These calculated values have been blurred a little, so none is exact.

In the approximate hybrid DFT (HSE06) description of a Ga_Si-Ge_Si pair in 4H-silicon carbide (remark: Ga_Si–Ge_Si(+1) may not be converged; at or just beyond a band edge in HSE06), the E_CBM - E(+/0) is about 3.45 eV.
With approximate hybrid DFT (HSE06), the E_CBM - E(+/0) for an Y_Al-V_N pair in wurtzite aluminum nitride (P63mc, No. 186) is 2.05 eV.
If approximate hybrid DFT (HSE06) is used for a Sb_Ge-V_Ge pair in tetragonal germanium dioxide, the resulting E_CBM - E(2-/3-) is 1.69 eV.
Question: For a Mg_Si-P_C pair in 4H-silicon carbide, what is the E_CBM - E(2+/+) in approximate hybrid DFT (HSE06)? Answer: about 3.18 eV.
